RT ML-estimated ε_∞ of Cs4GeS4: 3.60